Surrogate-model predictions

1. alpha-beryllium oxide, As_Be–F_i pair: ML-hybrid DFT (HSE06) (remark: shallow levels aren't counted) transition level below conduction band (+1/0) 6.32 eV
2. cubic carbon (space group No. 227), N_C–Fe_i pair: ML-hybrid DFT (HSE06) binding energy (positive if they attract) (N_C(-1) + Fe_i(0) → N_C–Fe_i(-1)) 2.68 eV